CaNbHgO₂F₅ (No. 123) | ML-r2SCAN | electronic permittivity by r2SCAN: 2.99
Cs₃VIn₄As₄S₄ (No. 14) | ML-r2SCAN | electronic permittivity by r2SCAN: 6.61